Values estimated by a neural network (not calculations).

formula; space group; case; theory; remark; result
Ta₃Mo electrode on a-Al₂O₃; -; -; ML-r2SCAN; a learned potential made the glass; unrelaxed work of separation 2.92 J/m²
BiAl₃V₄O₁₆; C222; -; ML-r2SCAN; -; shear modulus 60 GPa
Tl (101̄0)/PtSe₂ monolayer; -; -; ML-r2SCAN+rVV10 with HSE06 band edges; this method failed a lab check; electron barrier 0.62 eV
Ti₄Mn₈N₉O₃; R3̄m; -; ML-r2SCAN; without LO-TO splitting; highest zone-center phonon 659 cm⁻¹
In0.5625Ga0.4375As0.0625Sb0.9375/Cd0.5625Mg0.4375S0.25Se0.75 on InP(001); -; -; ML-HSE06+SOC; this method failed a lab check; hole barrier from the first layer into the second 2.23 eV
non-crystalline Si₀.₇₁Mg₀.₂₉OxNy (N/(N+O) = 0.2); -; -; ML-r2SCAN; a learned potential made the glass; formation energy -2.49 eV/atom
Pb₁₅MnO₁₆; Cm; -; ML-HSE06, on the structure from r2SCAN; -; electronic permittivity 5.81
CoFe2; P63/mmc; -; ML-r2SCAN; -; plasma frequency 5.89 eV
Co (111) [Fm3̄m] deposited on Mg₃Sb₂ (101̄1) [P3̄m1], lattice match 2; -; -; ML-r2SCAN+rVV10 with HSE06 band edges; this method failed a lab check; electron barrier -0.08 eV
Ba₃SnO₄; Pmn2₁; -; ML-r2SCAN; -; hole mass 1.15 m_e
MgF₂ (100) [P4₂/mnm] covered by B₆O (011̄2) [R3̄m]; -; -; ML-r2SCAN+rVV10 with HSE06 band edges; -; valence offset (film less substrate) 5.73 eV
LaCu₄GeP₂; P4/nmm; -; ML-r2SCAN; -; bulk modulus 117 GPa
Ba₄Al₆O₁₃; R32; -; ML-r2SCAN; -; electron effective mass 0.47 electron masses
Sn (100)/BiOI monolayer; -; -; ML-r2SCAN+rVV10 with HSE06 band edges; this method failed a lab check; electron barrier -0.34 eV
Ni(Rh) alloy at 650 K; -; -; ML-r2SCAN; -; free energy of segregation to grain boundaries -0.25 eV
non-crystalline Sn₀.₇₃Ga₀.₁₈In₀.₀₆Zn₀.₀₃O₁.₈₅; -; -; ML-r2SCAN; a learned potential made the glass; static dielectric constant 14.3
TiSi₂ (001) [Cmcm] on HfO₂ (101) [P4₂/nmc]; -; -; ML-r2SCAN+rVV10; this method failed a lab check; work of separation 1.26 J/m²
Ru (101̄1)/PbI₂ monolayer; -; -; ML-r2SCAN+rVV10; -; unrelaxed work of separation 1.14 J/m²
Zn₅Ga₂; I4/mmm; -; ML-r2SCAN; -; estimated band gap 0.00 eV
non-crystalline Ta₀.₇₅Y₀.₂₅O₂.₂₅; -; -; ML-r2SCAN with HSE06's shift; "a learned potential made the glass; this method failed a lab check"; estimated Tauc gap 4.78 eV
La₁₉Ir₄Ru₃Pt₂; P2/m; -; ML-r2SCAN; -; shear modulus 15.0 GPa
Al0.3125Ga0.6875As0.4375P0.5625/Al0.3125Ga0.6875As on GaAs(001); -; -; ML-HSE06+SOC; this method failed a lab check; hole barrier from the first layer into the second -0.17 eV
PtCoO₂ (0001) [R3̄m] on SiB₃ (010) [Imma]; -; -; ML-r2SCAN+rVV10; this method failed a lab check; work of separation 5.55 J/m²
non-crystalline La₀.₅₄Ta₀.₂₆Si₀.₂O₁.₈₆; -; -; ML-r2SCAN; a learned potential made the glass; estimated gap with tail states 4.19 eV
ScMnP; Pnma; -; ML-r2SCAN; -; formation energy -1.14 eV per atom
CaRu electrode on a-HfO₂; -; -; ML-r2SCAN; a learned potential made the glass; unrelaxed work of separation 2.59 J/m²
Ba₂RuOsO₆; Fm3̄m; neutral vacancy on the O sublattice, O-rich chemical potentials; ML-r2SCAN; -; formation energy 3.99 eV
LaBi (100) [Fm3̄m] on VTc (100) [Pm3̄m]; -; -; ML-r2SCAN+rVV10; this method failed a lab check; work of separation 2.56 J/m²
non-crystalline Al₀.₄₇B₀.₂₉Si₀.₂₄OxNy (N/(N+O) = 0.16); -; -; ML-r2SCAN; a learned potential made the glass; static dielectric constant 6.29
BaPd(AsO₄)₂; C2/m; -; ML-r2SCAN; -; electron effective mass 2.01 electron masses
SrLa3Te2AsRh; Cmmm; -; ML-r2SCAN; -; phonon-limited resistivity at 300 K 112 μΩ cm
Pnna BiTaO4(010) on I4/mmm Tb2O2Te(101); -; -; ML-r2SCAN+rVV10 with HSE06 band edges; 4f levels left out; valence offset (film less substrate) -2.59 eV